According to ML-r2SCAN+rVV10 with HSE06 band edges, Pmmn Cu3Al(001) on Fm-3m NdN(100) (remark: this method failed a lab check; 4f levels left out) has an electron barrier of -0.38 eV. At the ML-r2SCAN+rVV10 level, Ba3AlS4Cl (Pnma) shows a bulk modulus of 43.7 GPa.